Estimated by a model fitted to DFT

- cubic RuAl(100)/TiSi2(111) (Fddd) interface: ML-r²SCAN+rVV10 work per unit area to separate the interface into two free surfaces 5.59 J/m^2
- tetragonal Sn(101)/trigonal Te(10-10) interface: ML-r²SCAN+rVV10 (remark: this method failed a lab check: work of separation) work per unit area to separate the interface into two free surfaces 0.51 J/m^2
- cubic CoSi2(110)/hexagonal CuScO2(11-20) interface: ML-r²SCAN+rVV10 (remark: this method failed a lab check: work of separation) work per unit area to separate the interface into two free surfaces 1.44 J/m^2
- P63/mmc NiSb(10-10) on C2/c LiTa3O8(010): ML-r²SCAN+rVV10 (remark: this method failed a lab check: work of separation) work per unit area to separate the interface into two free surfaces 0.46 J/m^2
- AgMg(110)–K-terminated KMgF3(001) interface: ML-r²SCAN+rVV10 (remark: this method failed a lab check: a work of adhesion's change between two substrates) reversible work per unit area to separate the interface into two free surfaces 0.32 J/m^2
- I4/mcm Ir3Si(001) on I-4 Zr3Te(110): ML-r²SCAN+rVV10 work per unit area to separate the interface into two free surfaces 5.64 J/m^2
- tetragonal AgGaSe2(110)/orthorhombic MgB4(001) interface: ML-r²SCAN+rVV10 work per unit area to separate the interface into two free surfaces 1.56 J/m^2
- Cmcm Hf3AlN(021) on Pm-3m TlBr(110): ML-r²SCAN+rVV10 (remark: this method failed a lab check: work of separation) work per unit area to separate the interface into two free surfaces 1.21 J/m^2
- tetragonal Ta2Se(001)/α-V3S(110) interface: ML-r²SCAN+rVV10 work per unit area to separate the interface into two free surfaces 1.27 J/m^2
- cubic FeRh(110)/orthorhombic Cs2P3(111) interface: ML-r²SCAN+rVV10 (remark: this method failed a lab check: work of separation) work per unit area to separate the interface into two free surfaces 1.13 J/m^2
- cubic CdTe(100)/cubic YNiBi(100) interface: ML-r²SCAN+rVV10 work per unit area to separate the interface into two free surfaces 1.51 J/m^2
- AuCu3-type TmIn3(100)/cubic Sr3SnO(100) interface: ML-r²SCAN+rVV10 work per unit area to separate the interface into two free surfaces 1.45 J/m^2
- Os(0001)–CaZrO3(001) interface: ML-r²SCAN+rVV10 (remark: this method failed a lab check: a work of adhesion's change between two substrates) reversible work per unit area to separate the interface into two free surfaces 1.66 J/m^2
- Pm-3m YMg(100) on Imm2 Cu2GeTe3(101): ML-r²SCAN+rVV10 work per unit area to separate the interface into two free surfaces 2.83 J/m^2
- α-CdP2(100)/stannite Cu2CdSnTe4(101) interface: ML-r²SCAN+rVV10 work per unit area to separate the interface into two free surfaces 0.76 J/m^2
- tetragonal HfO2(100)/trigonal SnS2(0001) interface: ML-r²SCAN+rVV10 work per unit area to separate the interface into two free surfaces 0.48 J/m^2